Machine-learning estimates.

With an ML model of the study of a defect (r2SCAN, against HSE06's band edges, with one trapped carrier's self-interaction removed), we obtain for Pr on Y's site in YF3 (Pnma) (remark: further charges may be stable) a defect's formation energy in mid-gap, under the growth that favours it of 0.3 eV. With ML-r2SCAN meta-GGA, we obtain for the (103) surface of PrCr2Si2C (P4/nmm) a surface energy of 1.6 J/m2. With ML-r2SCAN meta-GGA, we obtain for Al₂Ca₁₃ (P1̄) a shear modulus of 11 GPa. With ML-r2SCAN meta-GGA, we obtain for Pt₄Yb₃ (R3̄) a formation energy of -1.1 eV/atom.